Compound & Space group & Case & Method & Remark & Result \\
\hline
Ru2P on H-terminated diamond(001) & - & - & ML-r2SCAN with HSE06 band edges & this method failed a lab check & electron barrier height 4.9 eV \\
Cu$_{7}$NiO$_{8}$ (215) surface & P4/mmm & - & ML-DFT (r2SCAN) & - & γ$_{surf}$ 1.0 J m-2 \\
MgNb3Ru4 & I4/mmm & Ru and Nb on each other's sites, charge: 0 & ML-DFT (r2SCAN) & - & energy required to interchange two atoms on nearby lattice sites 0.9 eV \\
Mn$_{3}$ZnZr$_{5}$ & P6$_{3}$/mcm & neutral Zr vacancy, in the zirconium-rich limit & ML-DFT (r2SCAN) & - & formation energy E$_{f}$ 2.1 eV \\
non-crystalline Sb$_{38}$Ge$_{8}$S$_{29}$Se$_{25}$ & - & - & ML-r2SCAN with HSE06's shift & a learned potential made the glass; this method failed a lab check & estimated Tauc gap energy E$_{T}$ 1.3 eV \\
monoclinic HfZrO$_{4}$(001) [ferroelectric hafnia (100)]/YOF(0001) heterojunction & - & - & ML-r2SCAN+rVV10 with HSE06 band edges & - & E$_{v}$(HfZrO$_{4}$) - E$_{v}$(YOF) -0.2 eV \\
FeGe$_{2}$Pb$_{2}$S$_{7}$Sb$_{6}$Te$_{7}$ & P2$_{1}$/c & interstitial H & ML-r2SCAN+rVV10 with HSE06 band edges & further charges may be stable & trap level E$_{t}$ − E$_{v}$ (+1/0) 0.8 eV \\
Au$_{4}$Ir$_{7}$Nb$_{10}$Re (001) surface & Pmma & - & ML-DFT (r2SCAN) & - & work function 4.8 eV \\
ScSi$_{3}$Y$_{3}$ & I$\bar{4}$2m & - & ML-DFT (r2SCAN) & - & bulk modulus B$_{0}$ 80 GPa \\
As$_{2}$GeSe$_{4}$ & R$\bar{3}$m & interstitial H & an ML model of the study of a defect (r2SCAN+rVV10, against HSE06's band edges) & further charges may be stable & defect formation energy for a midgap Fermi level, minimized over the allowed atomic chemical potentials 1.3 eV \\
Cd$_{2}$Ni$_{3}$O$_{8}$ (201) surface & C2/m & from the bulk band edges & ML-DFT (r2SCAN) & - & ionization energy 6.5 eV \\
ordered ZnSn$_{0.5}$Si$_{0.5}$P$_{2}$ & I$\bar{4}$ & Sn-site Sb & an ML model of the study of a defect (r2SCAN, against HSE06's band edges) & further charges may be stable & defect formation energy for a midgap Fermi level, minimized over the allowed atomic chemical potentials 1.1 eV \\
Ir5Ge & P-3m1 & (0001) surface & ML-DFT (r2SCAN) & - & E$_{ads}$(F) from r2SCAN 0.2 eV \\
BrH$_{2}$Li$_{6}$Sb (11$\bar{2}$0) surface & P3m1 & - & ML-r2SCAN+rVV10 & - & γ$_{surf}$ 0.5 J m-2 \\
Tl(10$\bar{1}$0)/1L-GaS & - & - & ML-r2SCAN+rVV10 & - & unrelaxed separation energy per unit area 0.3 J m-2 \\
La2O2(CN2) & P-3m1 & - & ML-DFT (r2SCAN) & - & estimated E$_{g}$ 4.1 eV \\